Predictions of a model fitted to DFT for materials that may not exist

Within ML-r²SCAN+U, Mg₁₄AlCrO₁₆ in Pmmm, #47 is found to have a predicted bandgap energy of 0.18 eV.
C₇H₁₉IN₂ in P2₁, #4 was studied in ML-r²SCAN+rVV10, where its predicted bandgap energy equals 5.07 eV.